# Estimates from a network trained on simulations for known or invented materials

When orthorhombic NaRh2Zn3 (Cmcm) is calculated with ML-r2SCAN meta-GGA, the colour CIELAB (L*) is 78.2.
When SrMg3Si2 (C2/m) is calculated with ML-r2SCAN meta-GGA, the elastic constant (C13) is 25 GPa.
We ran ML-r²SCAN+rVV10 on Zn2In2Bi (P-1) and found that its absorption of a small sphere in water (700 to 1350 nm) is 1.84 μm²/μm³.
We ran ML-HSE06 hybrid DFT on a (010) slab of orthorhombic HIO3 (hydrogen iodate) (P2_12_12_1) (from the bulk band edges) and found that its electron affinity is 4.12 eV.